Estimates, from a fitted model

Columns: ML-estimated C33 [GPa]; ML-estimated formation enthalpy [eV atom⁻¹]; ML-estimated volume per atom [Å³/atom]; ML-estimated H_V [GPa]; ML-estimated θ_D [kelvin]
BaI0.97Br0.03F is 35 -3.21 29 1.16 188
Zn0.25Ir0.75 (space group P6_3/mmc) is 450 -0.10 14.1 4.56 312
Na2ZrC3Se3N5 is 37 -0.38 19.6 2.02 217
CdBrF is 42 -1.73 20 0.77 198
DyRu2Ge2 is 220 -0.68 17.4 4.96 295
LaCu2PtB2 (space group I4/mmm) is 220 -0.43 14.1 8.4 320
Ce5MnPb3 is 80 -0.63 30 2.02 164
Mg0.93Mn0.07O2H2 is 51 -1.87 8.2 3.20 568
LiZnBTe3 (space group P-6) is 63 -0.41 26 2.52 193
SrMnGeO5 is 210 -2.36 12.5 7.1 459
Mg0.0504Zn0.0056Zr0.056In0.888As is 90 -0.33 27 3.69 234
Cd2Pd2Se5S is 80 -0.39 22 1.65 194
Sb2S0.05Te2.95 is 40 -0.12 32 0.67 163
MgAs6O16 is 140 -1.57 12.4 6.8 446
Pd0.2442Mg0.7328Fe0.043Si0.98O3 is 220 -2.89 11.1 10.4 620
Al0.4Sc0.6N is 370 -1.90 10.5 18.7 807